Approximate values: calculated results with some random noise added.

If approximate r²SCAN is used for B substituting for Ge or Si at the Ge/Si(001) heterointerface (1.69×10¹⁴ cm⁻²), the resulting E(impurity at interface) − E(impurity in bulk Ge) is about 0.14 eV.
What does approximate HSE06 give for the E(impurity at interface) − E(impurity in bulk Si) of the Ge/Si(111) heterojunction with O incorporated interstitially at the interface (1.95×10¹⁴ cm⁻²)? about -0.04 eV.
In this work, the E(impurity at interface) − E(impurity in bulk Ge) for Mg substituting for Ge or Si at the Ge/Si(110) heterointerface (1.59×10¹⁴ cm⁻²) at the approximate r²SCAN level is 0.04 eV.
Method: approximate r²SCAN; property: impurity segregation energy (interface minus bulk Si0.5Ge0.5); structure: C in place of Ge or Si at the interface of Si0.5Ge0.5 on Si(111) (0.65×10¹⁴ per cm²) (remark: the alloy is an ordered stand-in); value: about -0.07 eV.
